Estimated by a model fitted to DFT

With ML-HSE06, we obtain for the nearest-neighbour configuration of an extra O atom between lattice sites and a single S atom replacing P in zinc-blende GaP a binding energy with pair and constituents neutral of 0.16 eV. With ML-predicted r2SCAN, we obtain for interstitial Sb diffusion in ZnTe (space group F-43m) (zinc-blende, charge 0) a diffusion barrier of 0.59 eV. Calculations on In on the Si sublattice adjacent to a single Zr atom replacing Si in β-Si3N4 with ML-HSE06 yield a fixed-charge binding energy (q = 0) of 0.08 eV. With estimated HSE06, we obtain for N on O's site next to N on O's site in monoclinic HfO2 (remark: shallow levels aren't counted) a position of the +3/+2 level above the VBM of 2.03 eV. With estimated HSE06, we obtain for the V_Ga-V_Ga pair in beta-Ga2O3 (space group C2/m) a binding energy for all-neutral constituents of 1.65 eV. Calculations on Zn occupying one C site adjacent to interstitial O in 4H-SiC with surrogate HSE06 yield a binding energy for Zn_C(0) + O_i(0) → Zn_C–O_i(0) of 1.6 eV. Calculations on a complex of Al in place of one Ga atom and Hf replacing a Ga atom in wurtzite GaN with surrogate HSE06 yield a charge-conserving binding energy for Al_Ga(0) + Hf_Ga(+1) → Al_Ga–Hf_Ga(+1) of 0.02 eV. With ML-HSE06, we obtain for the -1 state of Au_int in ZrO2 (tetragonal) a diffusion barrier of 1.31 eV. Calculations on migration of interstitial Ni in WSe2 (space group P63/mmc) (bulk 2H, charge +2) with surrogate r2SCAN yield a migration barrier of 1.14 eV. With estimated HSE06, we obtain for the Al_Cd-C_Te pair in zinc-blende CdTe (space group F-43m) (remark: shallow levels aren't counted) a thermodynamic +1/-1 level above the valence band of 0.17 eV. With ML-predicted HSE06, we obtain for F at an O site next to Mg in place of one Si atom in zircon, ZrSiO4 a pair binding energy at total charge +2 of 0.93 eV. With surrogate HSE06, we obtain for the nearest-neighbour pair of substitutional W on the Ga site and Cu on the Ga sublattice in zinc-blende GaAs (space group F-43m) an association energy for Cu_Ga(-1) + W_Ga(+1) → Cu_Ga–W_Ga(0) of 0.97 eV. Calculations on interstitial La in the +3 charge state in BN (space group P63/mmc) (hexagonal) with ML-HSE06 yield an activation energy for migration of 0.81 eV. Calculations on the Sc_Si-Na_i pair in alpha-quartz SiO2 (space group P3221) with estimated HSE06 yield a binding energy evaluated at mid-gap of 1.32 eV. With ML-predicted HSE06, we obtain for the 1NN complex of the Cu_i defect with Sr substituting for Zr in HfZrO4 (space group Pc) (an ordered alloy) (remark: shallow levels aren't counted) a +2/+1 level, VBM-referenced of 0.8 eV. Calculations on a nearest-neighbor pair of O at a S site and K on the Mo site in 2H-MoS2 (space group P63/mmc) with ML-estimated HSE06 yield a binding energy (attraction positive) for K_Mo(-3) + O_S(0) → K_Mo–O_S(-3) of 1.02 eV. Calculations on Sb on Ge's site next to interstitial Cl in alpha-Ge with ML-HSE06 yield a neutral binding energy of 0.34 eV. With ML-r2SCAN, we obtain for the +4 state of interstitial Zr atoms in CaF2 (space group Fm-3m) (fluorite-type) a rate-limiting migration barrier of 2.91 eV. Calculations on a nearest-neighbor pair of a Li interstitial and substitutional Sb on the Sn sublattice in tetragonal rutile SnO2 with ML-estimated HSE06 yield an association energy for Sb_Sn(+1) + Li_i(+1) → Sb_Sn–Li_i(+2) of -0.37 eV. With ML-estimated HSE06, we obtain for the 1NN complex of the N_O substitutional defect with a single Ti atom replacing Hf in zircon-type HfSiO4 a charge-conserving binding energy for N_O(+1) + Ti_Hf(0) → N_O–Ti_Hf(+1) of 0.53 eV. With surrogate HSE06, we obtain for interstitial vanadium next to a substitutional selenium atom in Si (silicon) a binding energy (positive if they attract) (Se_Si(+1) + vanadium_i(+1) → Se_Si–vanadium_i(+2)) of 0.45 eV. Calculations on Fe(i), q = +3 in TiO2 (rutile) with ML-estimated r2SCAN yield a migration barrier of 1.05 eV. With ML-predicted r2SCAN, we obtain for Y migration by the vacancy mechanism in ZnO (space group P63mc) (wurtzite, on Zn's site, paired with a vacancy of Zn, charge -1) a kinetic barrier to long-range diffusion of 1.31 eV. With surrogate HSE06, we obtain for a nearest-neighbor pair of a Si atom occupying a Ge site and a B_Ge substitution in quartz-type GeO2 (remark: shallow levels aren't counted) a 0/-1 thermodynamic level (from VBM) of 1.8 eV.